## amorphous antimony-tellurium-selenium (46 at.% Sb, 41 at.% Te and 13 at.% Se)
ML-r²SCAN+rVV10 results
remark: a learned potential made the glass
Young's modulus (Y): 21.3 GPa

## Ho2Ga8Si in Amm2, (140) surface
ML-r²SCAN results
surface energy σ: 0.88 J/m²

## Na2ThZrB2 in P-62m, (10-10) surface
ML-r²SCAN results
E_vac − E_F: 2.69 eV

## tricalcium aluminate in R-3m, no. 166
ML-r²SCAN results
high-frequency dielectric constant ε_∞ (r2SCAN): 3.11

## ScAs3Se6 in Pmn21, no. 31
ML-r²SCAN+rVV10 results
predicted VBM–CBM gap: 0.92 eV

## Sc2HfO5 in C2, at 300 K
ML-r²SCAN results
lattice thermal conductivity κ_l in the absence of isotopic disorder: 9.5 W m-1 K-1

## Ca9Tl4Pd3 in Pm-3m
ML-r²SCAN results
remark: without LO-TO splitting
top zone-centre optical mode: 204 cm^-1

## SrRuCrGe2 in P4/nmm, no. 129
ML-r²SCAN results
formation energy from the elements: -0.40 eV/atom

## CsAuP in P-1, no. 2
ML-HSE06 with spin–orbit coupling results
hole mass: 0.66 m₀

## Co13Zn3 in Amm2, no. 38, neutral Zn monovacancy, in the zinc-rich limit
ML-r²SCAN results
formation enthalpy: 1.43 eV

## Sr2BiV3O11(01-1) slab in P-1, no. 2, from the bulk band edges
ML-HSE06 results
VBM depth below vacuum: 7.50 eV

## Mg2ZnGa4(110) slab in I4/mmm, no. 139
ML-r²SCAN results
surface energy σ: 0.73 J/m²

## ScSbTe3 in Pnma, no. 62, Be replacing Sc
ML-r²SCAN+rVV10 with HSE06 band edges results
remark: further charges may be stable
acceptor ionization energy (0/-1): 0.02 eV

## LaPtGaAl in R3m, no. 160
ML-r²SCAN results
bulk modulus K: 92 GPa

## Au (110)/arsenene monolayer junction
ML-r²SCAN+rVV10 with HSE06 band edges results
remark: this method failed a lab check
φ_Bn: 0.65 eV

## Ca2SiO3(OH)2 in P31m
ML-HSE06 results
predicted VBM–CBM gap: 5.83 eV